Estimates, from a fitted model

# ML-estimated effective electron mass [m0]
SbI: 0.221
KSe: 0.472
ordered GaSb0.4P0.6: 0.176
Dy2HfTe3S2: 0.462
rhombohedral CsYS2 (No. 166): 0.53
PbBr4: 0.90
Sr0.92La0.08SnO3: 0.372
Eu9AlGa3P10: 0.405